Surrogate-model predictions for known or invented materials

1. Nb3Sn on ZnO(0001): ML-r2SCAN with HSE06 band edges (remark: this method failed a lab check) electron Schottky barrier -0.58 eV
2. RuGa deposited on Ge(001): ML-r2SCAN with HSE06 band edges (remark: this method failed a lab check) electron Schottky barrier 0.65 eV
3. ZrRh3 deposited on c-BN(001): ML-r2SCAN with HSE06 band edges (remark: this method failed a lab check) electron Schottky barrier 3.64 eV
4. RuAl deposited on Si(001): ML-r2SCAN with HSE06 band edges (remark: this method failed a lab check) electron Schottky barrier 0.63 eV
5. MgEr deposited on AlGaSb2(110): ML-r2SCAN with HSE06 band edges (remark: this method failed a lab check; 4f levels left out) electron Schottky barrier 0.29 eV
6. CaPb3 deposited on 4H-SiC(000-1): ML-r2SCAN with HSE06 band edges (remark: this method failed a lab check) electron Schottky barrier 2.50 eV
7. PtGe2 on 6H-SiC(0001): ML-r2SCAN with HSE06 band edges (remark: this method failed a lab check) electron Schottky barrier 1.41 eV
8. ZrRh3 deposited on AlN(10-10): ML-r2SCAN with HSE06 band edges (remark: this method failed a lab check) electron Schottky barrier 2.94 eV